a TiAl$_3$/c-BN(001) Schottky junction was studied in ML-r²SCAN with HSE06 band edges (remark: this method failed a lab check), where its n-type Schottky barrier equals 2.89 eV.
Within ML-r²SCAN with HSE06 band edges, a NiAs/ZnO(0001) Schottky junction (remark: this method failed a lab check) is found to have an n-type Schottky barrier of -0.19 eV.
TiGe2 on 3C-SiC(001) was studied in ML-r²SCAN with HSE06 band edges (remark: this method failed a lab check), where its n-type Schottky barrier equals 0.33 eV.
Within ML-r²SCAN with HSE06 band edges, a Ru$_2$Si/ZnO(10$\bar{1}$0) Schottky junction (remark: this method failed a lab check) is found to have an n-type Schottky barrier of -0.12 eV.
Within ML-r²SCAN with HSE06 band edges, a Ni$_2$Ge/diamond(111) Schottky junction (remark: this method failed a lab check) is found to have an n-type Schottky barrier of 4.29 eV.
Ag3Sb on Si(110), with segregated Sb was studied in ML-r²SCAN with HSE06 band edges (remark: this method failed a lab check), where its n-type Schottky barrier equals 0.47 eV.
Within ML-r²SCAN with HSE06 band edges, a V$_3$Sb/F-terminated diamond(001) Schottky junction (remark: this method failed a lab check) is found to have an n-type Schottky barrier of 0.89 eV.
Ti3SiC2 on Si(111) was studied in ML-r²SCAN with HSE06 band edges (remark: this method failed a lab check), where its n-type Schottky barrier equals 0.39 eV.
Within ML-r²SCAN with HSE06 band edges, a Ta$_5$Si$_3$/ZnO(000$\bar{1}$) Schottky junction (remark: this method failed a lab check) is found to have an n-type Schottky barrier of 0.02 eV.
Within ML-r²SCAN with HSE06 band edges, a NbN/ZnO(0001) Schottky junction (remark: this method failed a lab check) is found to have an n-type Schottky barrier of -0.31 eV.
Within ML-r²SCAN with HSE06 band edges, a ZrW$_2$/GaAs(110) Schottky junction (remark: this method failed a lab check) is found to have an n-type Schottky barrier of 0.45 eV.
a TiFe$_2$Ga/AlGaAs$_2$(001) Schottky junction was studied in ML-r²SCAN with HSE06 band edges (remark: this method failed a lab check), where its n-type Schottky barrier equals 0.74 eV.